According to ML-r²SCAN, tetragonal Mn-Mg-Ti compound MnMg₃Ti₄ in I4/mmm has a √⟨v_F²⟩ of 2.64 ×10⁵ m/s.

According to ML-r²SCAN, orthorhombic thorium iron gallium carbide ThFe₂GaC in Cmcm has a √⟨v_F²⟩ of 2.14 ×10⁵ m/s.

At the ML-r²SCAN level, Ac4MnRu5 in P4/mmm shows a √⟨v_F²⟩ of 4.69 ×10⁵ m/s.

At the ML-r2SCAN+rVV10 level, Sr2RhPd3Bi4 in R-3m shows a √⟨v_F²⟩ of 5.20 ×10⁵ m/s.

At the ML-r²SCAN level, rhombohedral MnGa₄Co₄NiSb₄ in R3m shows a √⟨v_F²⟩ of 4.79 ×10⁵ m/s.

According to ML-r²SCAN, tetragonal LaGe₆Ru₂O in I4mm has a √⟨v_F²⟩ of 4.14 ×10⁵ m/s.

According to ML-r2SCAN+rVV10, trigonal Ta₅TiCoNi₂Sb₈ in P3̄ has a √⟨v_F²⟩ of 2.69 ×10⁵ m/s.

According to ML-r²SCAN, monoclinic Sc-Ni-Al compound ScNi₂Al₅ in C2/m has a √⟨v_F²⟩ of 6.04 ×10⁵ m/s.

At the ML-r²SCAN level, CaAg6Al6 in Immm shows a √⟨v_F²⟩ of 7.53 ×10⁵ m/s.

At the ML-r²SCAN level, rhombohedral Al₂SiC in R3m shows a √⟨v_F²⟩ of 10.5 ×10⁵ m/s.

At the ML-r²SCAN level, tetragonal barium rhodium telluride BaRh₄Te₂ in P4₂/mnm shows a √⟨v_F²⟩ of 3.35 ×10⁵ m/s.

At the ML-r²SCAN level, YSc2Mn2Al13Rh in Cmcm shows a √⟨v_F²⟩ of 3.33 ×10⁵ m/s.

At the ML-r²SCAN level, Sr2Ca6Y6Sn6Ir5 in P4/mbm shows a √⟨v_F²⟩ of 2.91 ×10⁵ m/s.

At the ML-r2SCAN+rVV10 level, monoclinic Cu-In-Ca compound Cu₃In₄Ca₂ in C2/m shows a √⟨v_F²⟩ of 7.26 ×10⁵ m/s.

At the ML-r²SCAN level, Ti2AlFe3MoPt2Rh3 in Amm2 shows a √⟨v_F²⟩ of 2.86 ×10⁵ m/s.

According to ML-r²SCAN, Pd8Al2Se in P4/mmm has a √⟨v_F²⟩ of 4.16 ×10⁵ m/s.

At the ML-r²SCAN level, cubic nickel zinc carbide Ni₆Zn₂C in Fm3̄m shows a √⟨v_F²⟩ of 3.32 ×10⁵ m/s.

At the ML-r2SCAN+rVV10 level, monoclinic Sn₄SbPSe₂ in P2/m shows a √⟨v_F²⟩ of 8.2 ×10⁵ m/s.

At the ML-r²SCAN level, Hf2MgInNa in P4/mmm shows a √⟨v_F²⟩ of 4.01 ×10⁵ m/s.

At the ML-r²SCAN level, orthorhombic Hf-Nb-In compound Hf₂Nb₉In in Cmmm shows a √⟨v_F²⟩ of 3.22 ×10⁵ m/s.

According to ML-r²SCAN, rhombohedral barium platinum phosphide Ba₂Pt₃P in R3̄m has a √⟨v_F²⟩ of 5.77 ×10⁵ m/s.

At the ML-r²SCAN level, tetragonal Al₂MnPt₂NiGa₂ in P4̄m2 shows a √⟨v_F²⟩ of 6.60 ×10⁵ m/s.

According to ML-r²SCAN, tetragonal Co-Ru-Mg compound CoRu₅Mg₆ in I4̄2m has a √⟨v_F²⟩ of 3.15 ×10⁵ m/s.

At the ML-r²SCAN level, hexagonal Y-Au-Rh-Ga compound YAuRh₄Ga₂ in P6̄2m shows a √⟨v_F²⟩ of 3.84 ×10⁵ m/s.